Estimated by a model fitted to DFT

Task: estimate the estimated r²SCAN+rVV10 result for tetragonal CdZnTe2(100) [zincblende (110)] with a hexagonal VP(10-10) overlayer (remark: this method failed a lab check: work of separation).
Answer: work of separation W_sep 0.5 J/m^2

Task: estimate the estimated r²SCAN+rVV10 result for orthorhombic NdGaO3(001) with a tetragonal TaO2(101) overlayer (remark: this method failed a lab check: work of separation).
Answer: work of separation W_sep 2.3 J/m^2

Q: What does estimated r²SCAN+rVV10 give for bcc Cr(110) with a hexagonal LaGa2(10-12) overlayer?
A: The work of separation W_sep is 2.8 J/m^2.

Task: estimate the estimated r²SCAN+rVV10 result for I4/mmm MoSi2(101) on I41/amd Mo2N(001).
Answer: work of separation W_sep 3.3 J/m^2

Q: What does estimated r²SCAN+rVV10 give for orthorhombic V3B4(001) with a hcp Tl(0001) overlayer?
A: The work of separation W_sep is 2.3 J/m^2.

Q: What does estimated r²SCAN+rVV10 give for cubic La2Hf2O7(110) with a hexagonal Zr5Si3(10-10) overlayer (remark: this method failed a lab check: work of separation)?
A: The work of separation W_sep is 1.4 J/m^2.

Task: estimate the estimated r²SCAN+rVV10 result for Ru(0001) bonded to NaCl(110) (rock salt type) (remark: this method failed a lab check: a work of adhesion's change between two substrates).
Answer: work of separation W_sep 0.7 J/m^2

Task: estimate the estimated r²SCAN+rVV10 result for rock-salt LiF(100) with an orthorhombic FeP2(101) overlayer.
Answer: work of separation W_sep 0.4 J/m^2

Q: What does estimated r²SCAN+rVV10 give for hexagonal AlB2(10-11) with a tetragonal Hf2Si(101) overlayer?
A: The work of separation W_sep is 3.4 J/m^2.

Task: estimate the estimated r²SCAN+rVV10 result for Pt3Sn(111) bonded to Al2O3(100) (β-gallia structure) (remark: this method failed a lab check: a work of adhesion's change between two substrates).
Answer: work of separation W_sep 0.6 J/m^2

Q: What does estimated r²SCAN+rVV10 give for tetragonal InGaP2(100) [zincblende (110)] with a cubic AlAs(110) overlayer?
A: The work of separation W_sep is 2 J/m^2.

Q: What does estimated r²SCAN+rVV10 give for cubic YSe(100) with a rock-salt TbTe(100) overlayer?
A: The work of separation W_sep is 0.6 J/m^2.